ML estimates for possibly hypothetical materials (not simulated directly):

crystal & space group & case & method & remark & result \\
\hline
YMgAuO$_{3}$ & No. 166 & - & ML-HSE06 hybrid DFT & - & ε$_{∞}$ 4.42 \\
amorphous Li62Si38 oxynitride with 37% N & - & - & ML-r2SCAN+rVV10 & a learned potential made the glass & per-atom formation energy -2.09 eV/atom \\
amorphous 22La$_{2}$O$_{3}$-39.7CaO-19.9Al$_{2}$O$_{3}$-18.4TiO$_{2}$ (mol%) & - & - & ML-r2SCAN meta-GGA & a learned potential made the glass & static k value 16.5 \\
Ba$_{2}$Os$_{11}$Ge$_{2}$O$_{22}$ & No. 164 & - & ML-HSE06 hybrid DFT & - & estimated band-gap energy 0.62 eV \\
GaV$_{3}$O$_{9}$ & No. 15 & - & ML-r2SCAN meta-GGA & - & bulk modulus B 40.4 GPa \\
HfNb$_{2}$ON$_{4}$(001) surface & No. 63 & - & ML-r2SCAN meta-GGA & - & ionization energy 5.47 eV \\
GaP$_{0.1875}$Sb$_{0.8125}$/In$_{0.1875}$Al$_{0.1875}$Ga$_{0.625}$As interface, strained to InAs$_{0.4375}$P$_{0.5625}$ (110) & - & - & ML-HSE06 + spin-orbit coupling & this method failed a lab check & conduction band offset E$_{c}$(In$_{0.1875}$Al$_{0.1875}$Ga$_{0.625}$As) − E$_{c}$(GaP$_{0.1875}$Sb$_{0.8125}$) -0.65 eV \\
Ti$_{2}$FeRh & No. 123 & - & ML-r2SCAN meta-GGA & - & ħω_p 4.49 eV \\
Li2MgSi & P-43m & As on Si's site & ML-r2SCAN with HSE06 band edges & further charges may be stable & trap level E$_{t}$ − E$_{v}$ (1+/0) 0.48 eV \\
GaPO$_{4}$ & No. 82 & - & ML-r2SCAN meta-GGA & - & high-frequency dielectric constant ε$_{∞}$ (r2SCAN) 2.36 \\
ErMg(100) on Y$_{2}$SiO$_{5}$(20$\bar{1}$) & - & - & ML-r2SCAN+rVV10 & this method failed a lab check & ideal work of separation 1.52 J m⁻² \\
Pt$_{8}$Sn(001) surface & No. 139 & - & ML-r2SCAN meta-GGA & - & DFT-r2SCAN NH$_{3}$ adsorption energy -0.97 eV \\